These calculated values have been blurred a little, so none is exact.

The value we adopt for the approximate r2SCAN (Ansatz, on a learned potential's structure, grain ang: 14, mesh ang: 67, relaxed ang: 9) grain boundary segregation energy per defect of a Σ5 twist (100) grain boundary in Cu with its roomy atom taken out is -0.61 eV.
The pair binding energy for (P_Si–O_i)^0 from P_Si^+1 + O_i^-1 (energy released on pairing) for the (P_Si + O_i) complex in beta-Si3N4, according to approximate PBE0, is 1.14 eV.
As for PtSSe on WS2 (remark: this method failed a lab check: barrier for holes), the valence band step from PtSSe to WS2 with approximate r2SCAN+rVV10 with HSE06 band edges comes out at -0.5 eV.
In this work, the pair binding energy for neutral defects (energy released on pairing) for the (Mg_Ga + Si_Ga) complex in GaAs at the approximate HSE06 level is about 1.64 eV.
